Approximate values: calculated results with some random noise added.

The approximate HSE06 binding energy for neutral defects (energy cost of separating the pair) for a defect pair of a Sb-site vacancy and Zn replacing Ga in GaSb-I (remark: v_Sb can rearrange into a lower defect) is about 1.23 eV.
If approximate HSE06 is used for P on Se's site next to a vacancy of Se in 2H-WSe2 (P63/mmc) (remark: P_Se–v_Se(-2) has its parts in two layers), the resulting (2−/−) thermodynamic transition level above the valence band edge is 1.19 eV.
We report the approximate r2SCAN (Ansatz, on a learned potential's structure, mesh ang: 32) segregation energy per defect for a Σ11(113) grain boundary in Rh with C for its tight atom as about 0.73 eV.
The approximate r2SCAN value of the work per unit area to separate the interface without relaxation for a crystalline MoRu gate electrode on ZrO2 (remark: a learned potential made the glass) is about 2.73 J/m^2.
